Estimated by a model fitted to DFT

tetragonal CaMoO4(001)/triclinic HfZrO4(001) [baddeleyite (001)] stack by ML-estimated r2SCAN+rVV10 → separation work 2.26 J/m²
CrB-type TaB(010)/tetragonal CrO2(101) stack by ML-estimated r2SCAN+rVV10 → separation work 4.3 J/m²
fcc Pb(100)/rhombohedral Ge4As2Te7(0001) stack by ML-estimated r2SCAN+rVV10 (remark: this method failed a lab check: work of separation) → separation work 0.48 J/m²
V(110) on a MgO(110) substrate by ML-estimated r2SCAN+rVV10 (remark: this method failed a lab check: a work of adhesion's change between two substrates) → ideal work of separation (W_sep) 2.86 J/m²
Fm-3m Pb(110) on Ia-3 Dy2O3(110) by ML-estimated r2SCAN+rVV10 (remark: this method failed a lab check: work of separation) → separation work 0.77 J/m²
hexagonal NaO(10-10)/InSe(0001) (P-6m2) stack by ML-estimated r2SCAN+rVV10 → separation work 0.43 J/m²
hexagonal Re(10-10)/orthorhombic SrSnO3(010) stack by ML-estimated r2SCAN+rVV10 (remark: this method failed a lab check: work of separation) → separation work 2.59 J/m²
oP10-CrB4(100)/hcp Er(10-10) stack by ML-estimated r2SCAN+rVV10 → separation work 4.78 J/m²
P42/mnm IrO2(100) on P21/c Pt5Se4(001) by ML-estimated r2SCAN+rVV10 → separation work 1.46 J/m²
I4/mmm ZrAl3(101) on P-4m2 InGaP2(100) [zincblende (110)] by ML-estimated r2SCAN+rVV10 (remark: this method failed a lab check: work of separation) → separation work 1.84 J/m²
tetragonal BaWO4(101)/orthorhombic BaPdS2(010) stack by ML-estimated r2SCAN+rVV10 → separation work 0.93 J/m²
cubic VN(100)/tetragonal Ti3Ge(110) stack by ML-estimated r2SCAN+rVV10 → separation work 2.7 J/m²
orthorhombic Zn2SnO4(001) [spinel (100)]/cubic GeTe(100) stack by ML-estimated r2SCAN+rVV10 → separation work 1.46 J/m²
cubic MgPd(110)/cubic TiN(100) stack by ML-estimated r2SCAN+rVV10 → separation work 1.59 J/m²
cubic Ti2C(110)/cubic BaF2(110) stack by ML-estimated r2SCAN+rVV10 (remark: this method failed a lab check: work of separation) → separation work 1.39 J/m²
hexagonal Nb2GaC(0001)/D03 LaMg3(111) stack by ML-estimated r2SCAN+rVV10 → separation work 3.09 J/m²
hexagonal WC(11-20)/tetragonal HfO2(100) stack by ML-estimated r2SCAN+rVV10 (remark: this method failed a lab check: work of separation) → separation work 2.53 J/m²
Cccm SrGa2Te4(010) on F-43m BAs(111)B by ML-estimated r2SCAN+rVV10 → separation work 0.63 J/m²
P42/mnm RuO2(110) on Fd-3m LaNi2(110) by ML-estimated r2SCAN+rVV10 → separation work 3.55 J/m²
Th3P4-type Th3Sb4(110)/cubic ScPtSb(110) stack by ML-estimated r2SCAN+rVV10 → separation work 1.78 J/m²
hexagonal NbN(10-11)/hexagonal PdTe(10-10) stack by ML-estimated r2SCAN+rVV10 → separation work 2.56 J/m²
P63/mmc C(0001) on Im-3m W(100) by ML-estimated r2SCAN+rVV10 → separation work 1.72 J/m²
tetragonal Ti5Si4(001)/tetragonal TiAlN2(001) [rock salt (100)] stack by ML-estimated r2SCAN+rVV10 → separation work 2.92 J/m²
Fd-3m LuRh2(100) on 4H SiC(11-20) by ML-estimated r2SCAN+rVV10 (remark: this method failed a lab check: work of separation) → separation work 3.36 J/m²